{"formula": "YZn on SiGe(110)", "xc": "ML-r2SCAN with HSE06 band edges", "remark": "this method failed a lab check", "Schottky barrier to the conduction band [eV]": 0.56}
{"formula": "NiP3/4H-SiC(0001) Schottky contact", "xc": "ML-r2SCAN with HSE06 band edges", "remark": "this method failed a lab check", "Schottky barrier to the conduction band [eV]": 0.73}
{"formula": "TiRu/Ge(110) Schottky contact", "xc": "ML-r2SCAN with HSE06 band edges", "remark": "this method failed a lab check", "Schottky barrier to the conduction band [eV]": 0.48}
{"formula": "CaMg2/ZnO(000-1) Schottky contact", "xc": "ML-r2SCAN with HSE06 band edges", "remark": "this method failed a lab check", "Schottky barrier to the conduction band [eV]": -0.09}
{"formula": "IrTe2/AlAs(001) Schottky contact", "xc": "ML-r2SCAN with HSE06 band edges", "remark": "this method failed a lab check", "Schottky barrier to the conduction band [eV]": 1.04}
{"formula": "Sc3RuC4 on AlGaN2(10-10)", "xc": "ML-r2SCAN with HSE06 band edges", "remark": "this method failed a lab check", "Schottky barrier to the conduction band [eV]": 1.95}
{"formula": "Sr5Si3/3C-SiC(110) Schottky contact", "xc": "ML-r2SCAN with HSE06 band edges", "remark": "this method failed a lab check", "Schottky barrier to the conduction band [eV]": 0.61}
{"formula": "Cr3Ge/c-BN(001) Schottky contact", "xc": "ML-r2SCAN with HSE06 band edges", "remark": "this method failed a lab check", "Schottky barrier to the conduction band [eV]": 3.27}
{"formula": "PtCoO2/AlP(001) Schottky contact", "xc": "ML-r2SCAN with HSE06 band edges", "remark": "this method failed a lab check", "Schottky barrier to the conduction band [eV]": 1.02}
{"formula": "NiAl/Si(111) Schottky contact, with segregated As", "xc": "ML-r2SCAN with HSE06 band edges", "remark": "this method failed a lab check", "Schottky barrier to the conduction band [eV]": 0.35}
{"formula": "LaPd3/ZnS(110) Schottky contact", "xc": "ML-r2SCAN with HSE06 band edges", "remark": "this method failed a lab check", "Schottky barrier to the conduction band [eV]": 1.24}
{"formula": "Cr3Ga/Si(100) Schottky contact", "xc": "ML-r2SCAN with HSE06 band edges", "remark": "this method failed a lab check", "Schottky barrier to the conduction band [eV]": 0.51}
{"formula": "VB/AlGaN2(10-10) Schottky contact", "xc": "ML-r2SCAN with HSE06 band edges", "remark": "this method failed a lab check", "Schottky barrier to the conduction band [eV]": 1.68}
{"formula": "Zn/AlGaN2(10-10) Schottky contact", "xc": "ML-r2SCAN with HSE06 band edges", "remark": "this method failed a lab check", "Schottky barrier to the conduction band [eV]": 1.86}
{"formula": "Ta/AlGaN2(000-1) Schottky contact", "xc": "ML-r2SCAN with HSE06 band edges", "remark": "this method failed a lab check", "Schottky barrier to the conduction band [eV]": 1.51}
{"formula": "YGa2/4H-SiC(0001) Schottky contact", "xc": "ML-r2SCAN with HSE06 band edges", "remark": "this method failed a lab check", "Schottky barrier to the conduction band [eV]": 1.29}
{"formula": "Ti2Ga/ZnO(0001) Schottky contact", "xc": "ML-r2SCAN with HSE06 band edges", "remark": "this method failed a lab check", "Schottky barrier to the conduction band [eV]": -0.71}
{"formula": "NbPt2 on β-Ga2O3(100)", "xc": "ML-r2SCAN with HSE06 band edges", "remark": "this method failed a lab check", "Schottky barrier to the conduction band [eV]": 0.62}
{"formula": "ZrRh3 on β-Ga2O3(001)", "xc": "ML-r2SCAN with HSE06 band edges", "remark": "this method failed a lab check", "Schottky barrier to the conduction band [eV]": 0.23}
{"formula": "LaOs2/SiGe(110) Schottky contact", "xc": "ML-r2SCAN with HSE06 band edges", "remark": "this method failed a lab check", "Schottky barrier to the conduction band [eV]": 0.65}
{"formula": "Fe/AlN(0001) Schottky contact", "xc": "ML-r2SCAN with HSE06 band edges", "remark": "this method failed a lab check", "Schottky barrier to the conduction band [eV]": 2.78}
{"formula": "WSi2/6H-SiC(0001) Schottky contact", "xc": "ML-r2SCAN with HSE06 band edges", "remark": "this method failed a lab check", "Schottky barrier to the conduction band [eV]": 1.55}
{"formula": "WRh3/β-Ga2O3(100) Schottky contact", "xc": "ML-r2SCAN with HSE06 band edges", "remark": "this method failed a lab check", "Schottky barrier to the conduction band [eV]": 0.67}
{"formula": "WSi2/Ge(111) Schottky contact", "xc": "ML-r2SCAN with HSE06 band edges", "remark": "this method failed a lab check", "Schottky barrier to the conduction band [eV]": 0.69}